These calculated values have been blurred a little, so none is exact.

The predicted segregation energy ΔE_seg vs. bulk for Ga substituting for Si on the film side of the interface between Si and amorphous Ni0.50Si0.50 (sample 3, site 10, coordinated by 7 Ni and 2 Si), using approximate r2SCAN (VASP, relaxed), is -0.74 eV.
This section concerns Sb replacing N at the interface between In0.25Ga0.75N and the GaN(0001) substrate (2.85×10¹⁴ cm⁻²), whose E(solute at interface) − E(solute in bulk In0.25Ga0.75N) in approximate HSE06 is -0.05 eV.
For the pair binding energy (neutral pair from neutral constituents, isolated defects minus complex) of Al_Ge-N_O in rutile GeO2, approximate HSE06 yields about 0.1 eV.
The approximate HSE06 functional places the pair binding energy (neutral pair from neutral constituents, isolated defects minus complex) for Si_Ga-Si_Ga in monoclinic Ga2O3 at about -0.91 eV.
At the approximate HSE06 level, the pair binding energy (neutral pair from neutral constituents, isolated defects minus complex) for Lu_Hf-W_Hf in baddeleyite-type HfO2 is about 3.6 eV.
